Formula  Symmetry  System  Method  Remark  Charge-state transition level (0/−) referenced to the VBM [eV]
YCoO3  Pnma  Ni on Co's site  ML-r2SCAN with HSE06 band edges  further charges may be stable  1.7
PrOCl  P4/nmm  interstitial O  ML-HSE  further charges may be stable; 4f levels left out  3.3
KLiTiS3  C2/c  Li vacancy  ML-r2SCAN+rVV10 with HSE06 band edges  further charges may be stable  0.4
AgCuZnSnTe4  I-4, no. 82  Al replacing Sn  ML-r2SCAN+rVV10 with HSE06 band edges  further charges may be stable  0.0
BaIr4S8  C2/m, no. 12  vacant Ir site  ML-r2SCAN+rVV10 with HSE06 band edges  further charges may be stable  0.6
BeSnAs2  I-42d  Ni on Be's site  ML-HSE  further charges may be stable  0.8
Sc3O4  Pnma  B on O's site  ML-HSE  further charges may be stable  0.5
Zn2OSe  I-42d, no. 122  P replacing Se  ML-r2SCAN+rVV10 with HSE06 band edges  further charges may be stable  0.7
SrO  Fm-3m, no. 225  N replacing O  ML-r2SCAN with HSE06 band edges  further charges may be stable  2.6
LaBiPdS5  Pmc2_1, no. 26  P replacing S  ML-r2SCAN+rVV10 with HSE06 band edges  further charges may be stable  0.4
HgBe3Se4  R3m, no. 160  Hg-on-Se antisite defect  ML-HSE  further charges may be stable  1.7
Pr2O3  Pbcn, no. 60  Zr replacing Pr  ML-r2SCAN with HSE06 band edges  further charges may be stable; 4f levels left out  4.9
LuSbBr3  P-3, no. 147  vacant Sb site  ML-r2SCAN+rVV10 with HSE06 band edges  further charges may be stable  0.5
Li2SiAs2  Ibam, no. 72  vacant As site  ML-r2SCAN+rVV10 with HSE06 band edges  further charges may be stable  0.8
Sr3GeO  Pm-3m, no. 221  vacant Sr site  ML-HSE  further charges may be stable  0.0
Cs3GaSe3  Pmn21  Se vacancy  ML-r2SCAN with HSE06 band edges  further charges may be stable  2.7